Surrogate-model predictions

formula & method & remark & interfacial work of separation [J m⁻²] \\
\hline
tin diselenide (0001) with a scandium oxide (110) overlayer & surrogate r2SCAN+rVV10 & - & 0.46 \\
aluminum arsenide (110) with a monoclinic molybdenum dioxide (100) overlayer & surrogate r2SCAN+rVV10 & this method failed a lab check: work of separation & 1.21 \\
Pm-3m Sc3InN(100) on Fm-3m TaN(100) & surrogate r2SCAN+rVV10 & - & 3.98 \\
P-42m AgIn5Se8(001) on R-3m SrCN2(01-12) & surrogate r2SCAN+rVV10 & - & 0.41 \\
nickel monoaluminide (110) with a diplatinum silicide (101) overlayer & surrogate r2SCAN+rVV10 & - & 2.8 \\
P63/mmc Mg(0001) on P21/c La2SiO5(010) & surrogate r2SCAN+rVV10 & this method failed a lab check: work of separation & 0.85 \\
Im-3m Na(100) on Pnma Sb2Se3(101) & surrogate r2SCAN+rVV10 & this method failed a lab check: work of separation & 0.91 \\
lanthanum oxyorthosilicate (100) with a scandium monosulfide (100) overlayer & surrogate r2SCAN+rVV10 & this method failed a lab check: work of separation & 0.96 \\